Task: estimate the ML-DFT (r2SCAN) result for a W3La/a-HfO2 stack (remark: a learned potential made the glass).
Answer: work of separation with slabs frozen at the interface geometry 2.69 J m-2

Task: estimate the ML-DFT (r2SCAN) result for a crystalline NiVC2/a-ZrO2 stack (remark: a learned potential made the glass).
Answer: work of separation with slabs frozen at the interface geometry 1.63 J m-2

Task: estimate the ML-DFT (r2SCAN) result for a CdTa/a-Al2O3 stack (remark: a learned potential made the glass).
Answer: work of separation with slabs frozen at the interface geometry 0.74 J m-2

Task: estimate the ML-DFT (r2SCAN) result for Mo3Cd on amorphous ZrO2 (remark: a learned potential made the glass).
Answer: work of separation with slabs frozen at the interface geometry 1.32 J m-2

Task: estimate the ML-DFT (r2SCAN) result for a Hf3Os/a-HfSiO4 stack, interfacial oxygen 2 nm⁻² (remark: a learned potential made the glass).
Answer: work of separation with slabs frozen at the interface geometry 2.76 J m-2

Task: estimate the ML-DFT (r2SCAN) result for largely disordered BaRe on amorphous Al2O3 (remark: a learned potential made the glass).
Answer: work of separation with slabs frozen at the interface geometry 2.56 J m-2

Q: What does ML-DFT (r2SCAN) give for a crystalline Zr3AlC4/a-Al2O3 stack (remark: a learned potential made the glass)?
A: The work of separation with slabs frozen at the interface geometry is 2.93 J m-2.

Q: What does ML-DFT (r2SCAN) give for largely disordered Tc3Al on amorphous HfSiO4 (remark: a learned potential made the glass)?
A: The work of separation with slabs frozen at the interface geometry is 1.58 J m-2.

Q: What does ML-DFT (r2SCAN) give for a crystalline Hf3AlN4/a-HfSiO4 stack, interfacial oxygen 2 nm⁻² (remark: a learned potential made the glass)?
A: The work of separation with slabs frozen at the interface geometry is 3.22 J m-2.

Q: What does ML-DFT (r2SCAN) give for a crystalline YC/a-HfO2 stack (remark: a learned potential made the glass)?
A: The work of separation with slabs frozen at the interface geometry is 3.45 J m-2.

Q: What does ML-DFT (r2SCAN) give for BaBi on amorphous SiO2 (remark: a learned potential made the glass)?
A: The work of separation with slabs frozen at the interface geometry is 1.30 J m-2.

Q: What does ML-DFT (r2SCAN) give for a Lu3Rh/a-HfO2 stack (remark: a learned potential made the glass)?
A: The work of separation with slabs frozen at the interface geometry is 3.68 J m-2.

Q: What does ML-DFT (r2SCAN) give for a largely disordered LaMo/a-Al2O3 stack (remark: a learned potential made the glass)?
A: The work of separation with slabs frozen at the interface geometry is 3.41 J m-2.

Task: estimate the ML-DFT (r2SCAN) result for Sn3Cr on amorphous ZrO2 (remark: a learned potential made the glass).
Answer: work of separation with slabs frozen at the interface geometry 0.60 J m-2

Q: What does ML-DFT (r2SCAN) give for a Sr/a-SiO2 stack (remark: a learned potential made the glass)?
A: The work of separation with slabs frozen at the interface geometry is 3.20 J m-2.

Q: What does ML-DFT (r2SCAN) give for a La3Au/a-ZrO2 stack (remark: a learned potential made the glass)?
A: The work of separation with slabs frozen at the interface geometry is 3.77 J m-2.

Q: What does ML-DFT (r2SCAN) give for largely disordered PtY on amorphous ZrO2 with 7 O/nm² between them (remark: a learned potential made the glass)?
A: The work of separation with slabs frozen at the interface geometry is 3.87 J m-2.

Q: What does ML-DFT (r2SCAN) give for Cr3Ta on amorphous ZrO2 (remark: a learned potential made the glass)?
A: The work of separation with slabs frozen at the interface geometry is 3.41 J m-2.

Task: estimate the ML-DFT (r2SCAN) result for a LaMg/a-ZrO2 stack, interfacial oxygen 4.5 nm⁻² (remark: a learned potential made the glass).
Answer: work of separation with slabs frozen at the interface geometry 3.85 J m-2

Q: What does ML-DFT (r2SCAN) give for a Nb3Bi/a-SiO2 stack (remark: a learned potential made the glass)?
A: The work of separation with slabs frozen at the interface geometry is 0.28 J m-2.

Q: What does ML-DFT (r2SCAN) give for a largely disordered Y3Pt/a-Al2O3 stack (remark: a learned potential made the glass)?
A: The work of separation with slabs frozen at the interface geometry is 4.13 J m-2.

Q: What does ML-DFT (r2SCAN) give for a crystalline Nb3LaN4/a-ZrO2 stack (remark: a learned potential made the glass)?
A: The work of separation with slabs frozen at the interface geometry is 2.26 J m-2.

Task: estimate the ML-DFT (r2SCAN) result for a Mg3Si/a-HfO2 stack, interfacial oxygen 7 nm⁻² (remark: a learned potential made the glass).
Answer: work of separation with slabs frozen at the interface geometry 3.52 J m-2

Task: estimate the ML-DFT (r2SCAN) result for a NiIr/a-Al2O3 stack (remark: a learned potential made the glass).
Answer: work of separation with slabs frozen at the interface geometry 1.60 J m-2

Task: estimate the ML-DFT (r2SCAN) result for Be3Pt on amorphous HfO2 with 2 O/nm² between them (remark: a learned potential made the glass).
Answer: work of separation with slabs frozen at the interface geometry 3.86 J m-2

Q: What does ML-DFT (r2SCAN) give for a largely disordered IrSr/a-HfO2 stack, interfacial oxygen 4.5 nm⁻² (remark: a learned potential made the glass)?
A: The work of separation with slabs frozen at the interface geometry is 3.09 J m-2.

Task: estimate the ML-DFT (r2SCAN) result for a crystalline Au3Zn/a-Al2O3 stack (remark: a learned potential made the glass).
Answer: work of separation with slabs frozen at the interface geometry 0.74 J m-2

Q: What does ML-DFT (r2SCAN) give for an AgTc/a-HfO2 stack (remark: a learned potential made the glass)?
A: The work of separation with slabs frozen at the interface geometry is 0.64 J m-2.

Task: estimate the ML-DFT (r2SCAN) result for Sb3Ru on amorphous ZrO2 (remark: a learned potential made the glass).
Answer: work of separation with slabs frozen at the interface geometry 0.20 J m-2

Q: What does ML-DFT (r2SCAN) give for a CuRh/a-ZrO2 stack (remark: a learned potential made the glass)?
A: The work of separation with slabs frozen at the interface geometry is 1.53 J m-2.

Q: What does ML-DFT (r2SCAN) give for a Zr3Tc/a-HfSiO4 stack (remark: a learned potential made the glass)?
A: The work of separation with slabs frozen at the interface geometry is 2.61 J m-2.

Task: estimate the ML-DFT (r2SCAN) result for a Fe3Ir/a-HfO2 stack, interfacial oxygen 4.5 nm⁻² (remark: a learned potential made the glass).
Answer: work of separation with slabs frozen at the interface geometry 2.76 J m-2